| Compound | Symmetry | System | Method | Remark | Result |
|---|---|---|---|---|---|
| cubic TiPtGe | F-43m, cubic | N<sub>Ge</sub> center | ML-r2SCAN with HSE06 band edges | further charges may be stable | (0/1-) charge transition level below the CBM 0.99 eV |
| tetragonal ScOCl (scandium oxide chloride) | P4/nmm, tetragonal | - | ML-r2SCAN and HSE06 | - | electronic polarizability 5.39 Å³ per formula unit |
| rhombohedral LaCuAl<sub>2</sub> | R-3m, rhombohedral | - | ML-DFT (r2SCAN) | - | imaginary part of the interband dielectric function at 0.75 eV 41.3 |
| monoclinic La<sub>2</sub>Ru<sub>2</sub>Zn | C2/c, monoclinic | - | ML-DFT (r2SCAN) | - | inverse volume compressibility 85 GPa |
| triclinic Ba<sub>2</sub>ZnZrS<sub>5</sub> | P1, triclinic | - | ML-DFT (r2SCAN) | - | α<sub>e</sub> 2.27 |
| trigonal CoGaTeO<sub>6</sub> | P312, trigonal | - | ML-hybrid DFT (HSE06) | - | predicted direct band gap 3.80 eV |
| monoclinic Sr<sub>3</sub>Ga<sub>4</sub>Se<sub>4</sub>O<sub>16</sub> | C2/m, monoclinic | (010) surface plane, from the bulk band edges | ML-hybrid DFT (HSE06) | - | electron affinity (EA) 1.60 eV |
| BaIr(LuO3)2 | R-3c | - | ML-DFT (r2SCAN) | - | density of states effective mass of holes 4.6 m_0 |